Surrogate-model predictions for known or invented materials

compound & symmetry & case & method & remark & result \\
\hline
Eu2Mn5Nb2O22 & P-31m & - & ML-r2SCAN meta-GGA & - & net magnetic moment μ 0.580 μ_B/atom \\
Pt4SrP6 & C2/c & (20-1) face, from the bulk band edges & ML-r2SCAN meta-GGA & - & CBM depth below vacuum 3.99 eV \\
BiGeO2F & P4mm & - & ML-HSE06 hybrid DFT & - & predicted direct band gap with SOC 2.89 eV \\
glassy Sb35S48Se17 & - & - & ML-r2SCAN+rVV10 & a learned potential made the glass & mean coordination number ⟨r⟩ 2.5 \\